None of the values below was calculated or measured; each is a machine-learned estimate of what the named method would yield. Some random noise has been added.

For Bi replacing B paired with Co replacing B in cubic boron arsenide (No. 216), the pair binding energy for neutral pair from neutral constituents (positive = bound) at the ML-HSE06 level of theory is 1.1 eV.
Here the binding energy (energy released on pairing) for neutral defects for Pd on Al's site next to Ti on Al's site in wurtzite AlN (P63mc) is given by ML-HSE06 as 1.5 eV.
Method: ML-HSE06; property: pair binding energy for neutral pair from neutral constituents (positive if bound); structure: a pair made of a Ni substitutional on Ga and Zr at an interstitial site (Ni_{Ga}–Zr_{i}) in zinc blende gallium antimonide (F-43m, no. 216); value: 1.73 eV.
[ML-HSE06] The E_bind (neutral defects, > 0 is attractive) for a complex of a vanadium interstitial and a H interstitial in m-HfO₂ is 1.1 eV.
The ML-HSE06 result for the pair binding energy (neutral defects, positive if bound) of a vanadium interstitial defect paired with a Pd dopant on a Ce site in ceria (CeO2) (Fm-3m, No. 225) is 4.3 eV.
Modelling V(O)–Bi(Ga) in monoclinic Ga2O3 with ML-HSE06, one finds that the E_bind (neutral defects, positive if bound) is 2.4 eV.
The predicted E_bind (energy cost of separating the pair) for neutral defects for the Mo-C pair (Mo_i–C_Ti) in rutile (TiO2), using ML-HSE06, is about 1.7 eV.
The binding energy Eb for neutral defects (energy cost of separating the pair) for a pair made of a substitutional phosphorus impurity at the scandium site and a substitutional arsenic impurity at the oxygen site in C-type Sc2O3, according to ML-HSE06, is about 4.7 eV.
ML-HSE06 predicts the E<sub>b</sub> for neutral pair from neutral constituents (positive = bound) for the Mo<sub>i</sub>–Cu<sub>Sc</sub> complex in C-type Sc<sub>2</sub>O<sub>3</sub> to be 5.7 eV.
The binding energy of the complex (neutral defects, energy cost of separating the pair) obtained with ML-HSE06 for As on Cd's site next to interstitial Pd in zinc-blende CdTe (F-43m) is about 1.19 eV.
ML-HSE06 predicts the binding energy (positive if they attract) (between neutral defects) for the Si–O complex (Si_O–O_i) in tetragonal germanium oxide to be 5.8 eV.
Q: What is the ML-HSE06 binding energy (positive if they attract) (between neutral defects) for the C-Li pair (C_O–Liᵢ) in wurtzite BeO? A: 4.8 eV.
Result for the Cu-Fe pair (Cu$_\text{Hf}$–Fe$_\text{i}$) in HfZrO$_4$ (Pc, an ordered alloy), ML-HSE06 level, binding energy (positive if they attract) (between neutral defects): 5.9 eV.
For the binding energy (energy cost of separating the pair) for neutral defects for a substitutional Mg atom adjacent to Ni at an interstitial site in diamond (carbon), the ML-HSE06 value is 7.75 eV.
The predicted binding energy (positive if they attract) (between neutral defects) for the Fe_Zn–Pd_Zn complex in cubic ZnSe, using ML-HSE06, is 1.3 eV.
Here the E_bind (neutral defects, energy cost of separating the pair) for Te on C's site next to interstitial Co in 4H-SiC (P63mc) is given by ML-HSE06 as about 0.1 eV.
